Crystal  Space group  Theory  Compression modulus [GPa]
rhombohedral lanthanum yttrium selenide (La5Y3Se8)  R-3m, No. 166  ML-r2SCAN+rVV10  80